Output of a DFT surrogate for known or invented materials:

A Ti substitutional on Hg in Hg₂GeO₄ [Fddd, orthorhombic] was studied in ML-HSE (remark: further charges may be stable), where its charge-state transition level (0/-) under the CBM equals 0.01 eV. Within ML-r2SCAN+rVV10 with HSE06 band edges, an Ir substitutional on Te in molybdenum ditelluride [P6₃/mmc, hexagonal] (remark: further charges may be stable) is found to have a charge-state transition level (0/-) under the CBM of 0.78 eV. Within ML-r2SCAN with HSE06 band edges, Al on Sn's site in Zn2SnSiP4 [I-4] (remark: further charges may be stable) is found to have a charge-state transition level (0/-) under the CBM of 1.91 eV. A N substitutional on O in Ca₆SrZr(BO₃)₆ [R3̄, rhombohedral] was studied in ML-r2SCAN with HSE06 band edges (remark: further charges may be stable), where its charge-state transition level (0/-) under the CBM equals 3.92 eV. Within ML-r2SCAN with HSE06 band edges, a Ni substitutional on In in InAl₃P₄ [P4̄3m, cubic] (remark: further charges may be stable) is found to have a charge-state transition level (0/-) under the CBM of 1.58 eV. Within ML-DD-RSH-CAM, P on Ag's site in AgAlP2 [I-42d] (remark: further charges may be stable) is found to have a charge-state transition level (0/-) under the CBM of 0.36 eV. A Si substitutional on Al in Al₁₇O₂₁N₃ [P1, triclinic] was studied in ML-r2SCAN with HSE06 band edges (remark: further charges may be stable), where its charge-state transition level (0/-) under the CBM equals 0.25 eV. Within ML-DD-RSH-CAM, a Mg substitutional on Ga in gallium(III) phosphide [P6₃mc, hexagonal] (remark: further charges may be stable) is found to have a charge-state transition level (0/-) under the CBM of 2.19 eV. Within ML-HSE, a vacancy on the Sn sublattice in Ba₄Mg₃SnF₁₆ [Cmcm, orthorhombic] (remark: further charges may be stable) is found to have a charge-state transition level (0/-) under the CBM of 4.60 eV. Within ML-HSE, a vacancy on the F sublattice in RaBrF [P4/nmm, tetragonal] (remark: further charges may be stable) is found to have a charge-state transition level (0/-) under the CBM of 0.28 eV. Ni on Y's site in YAgTe2 [P-421m] was studied in ML-DD-RSH-CAM (remark: further charges may be stable), where its charge-state transition level (0/-) under the CBM equals 1.52 eV. Within ML-DD-RSH-CAM, a N substitutional on S in CuAlGeS₄ [I4̄, tetragonal] (remark: further charges may be stable) is found to have a charge-state transition level (0/-) under the CBM of 2.12 eV.